# A fitted model's guesses

When Al0.4375Ga0.5625As0.6875P0.3125/In0.3125Ga0.6875As on AlAs0.9375Sb0.0625(001) is calculated with ML-HSE06+SOC (remark: this method failed a lab check), the electron barrier from the first layer into the second is -0.55 eV.
We ran ML-r²SCAN+rVV10 with HSE06 band edges on SnF₄(001) [I4/mmm]/Al₂O₃(100) [C2/m] and found that its valence offset (film less substrate) is -4.15 eV.
We ran ML-DD-RSH-CAM on a substitutional Al impurity at the Zr site (Al_Zr) in ZrSi₃Ge₂O₁₂ (C2/c, No. 15) (remark: further charges may be stable) and found that its transition level above valence band (0/-1) is 2.84 eV.
We ran ML-r²SCAN+rVV10 on 1L-PtS₂ supported on WSi₂(110) and found that its unrelaxed work of separation is 1.43 J/m².
When the (0001) surface of Ti2AgN (P63/mmc) is calculated with an ML model of the study of adsorption in HSE06+D4 (starting from r²SCAN's structures), the adsorption energy of S by HSE06+D4 is -3.88 eV.
When Ti₃Al₅Ni₄Pt₄Au₂ (I4/mmm, No. 139) is calculated with ML-DFT-r2SCAN, the plasma frequency is 3.54 eV.
When KLi2PO4 (Pna21) is calculated with ML-DFT-r2SCAN, the electronic permittivity is 2.38.
We ran ML-DFT-r2SCAN on Nb5Si4 (Cmce) and found that its estimated band gap is 0.00 eV.
We ran ML-HSE06+SOC on the Cd₀.₅₆₂₅Zn₀.₄₃₇₅Se/InP heterojunction (substrate: AlAs(110)) (remark: this method failed a lab check) and found that its electron barrier from the first layer into the second is 0.18 eV.
When La2RuIr3Sb4 (P-4m2) is calculated with ML-DFT-r2SCAN, the plasma frequency is 3.35 eV.
We ran ML-DFT-HSE06 on YCrPtO5 (Pbam) and found that its electronic permittivity is 5.30.
We ran ML-r²SCAN+rVV10 with HSE06 band edges on C(100) [Fd3̄m] contacted by Mo₂GaC(101̄0) [P6₃/mmc] (remark: this method failed a lab check) and found that its electron barrier is 4.16 eV.